Machine-learning estimates, not calculations

With ML-r2SCAN+rVV10, we obtain for P42/nmc HgI2(001) on Fm-3m CaO(100) a separation work of 0.28 J/m^2.
Calculations on rhombohedral Ba3As2O8 (0001) grown on rhombohedral Ba3Nb2O8 (0001) with ML-r2SCAN+rVV10 yield a separation work of 1.47 J/m^2.